crystal; space group; system; method; remark; result
interface of β-AlGaO₃ with β-Al₁.₅Ga₀.₅O₃, strained to β-Ga₂O₃ (001); -; -; an ML model of a dielectric-dependent hybrid+SOC; this method failed a lab check; conduction band step from the first layer to the second layer 0.37 eV
K4Te3S; R-3m; -; ML-HSE; -; predicted E_gap 1.18 eV
interface between strontium(111) and Ti-ended pentatitanium trisilicide (0001); -; -; ML-r2SCAN+rVV10; this method failed a lab check; separation work 1.60 J m⁻²
interface of germanium with Si₀.₅Ge₀.₃₇₅Sn₀.₁₂₅, strained to In₀.₆₂₅Al₀.₃₇₅P (110); -; -; ML-HSE06+SOC; this method failed a lab check; conduction band step from the first layer to the second layer 0.01 eV
amorphous Si-Al-O-N (cation ratio Si:Al = 61:39, N/(N+O) = 0.14); -; -; ML-r2SCAN+rVV10; a learned potential made the glass; formation energy per atom (E_form) -2.72 eV atom⁻¹
interface of Al₀.₈₁₂₅Ga₀.₁₈₇₅Sb with Hg₀.₀₆₂₅Cd₀.₃₇₅Mg₀.₅₆₂₅S, strained to In₀.₀₆₂₅Ga₀.₉₃₇₅Sb (001); -; -; ML-HSE06+SOC; this method failed a lab check; valence band step from the second layer to the first layer 1.85 eV
NbNiMn; Pnma; -; ML-r2SCAN, quasi-harmonic to first order; -; mean linear thermal expansion coefficient at 300 K from r2SCAN 9.4 ppm/°C
lanthanum scandate (100) on a silicon carbide (110) [F-43m] substrate; -; -; ML-r2SCAN+rVV10 with HSE06 band edges; -; valence band step from the substrate to the film -2.40 eV
PdSn contact on AlGaSb₂(001); -; -; ML-r²SCAN; -; interface energy E_int 0.49 J m⁻²
KCaReO₅; Cmcm; -; ML-r2SCAN+U; -; hole effective mass mp* 5.2 m_0
TiCo3; Pm-3m; (111) surface; ML-r²SCAN; -; CO adsorption energy using the regularized-restored SCAN (r²SCAN) functional -2.31 eV
Ni(001) on PbWO4(101) (scheelite structure); -; -; ML-r2SCAN+rVV10; this method failed a lab check; separation work 0.99 J m⁻²